# Learned estimates of DFT results for known or invented materials

strontium in silver at 600 K / ML-r²SCAN / ΔG_seg at grain boundaries -0.90 eV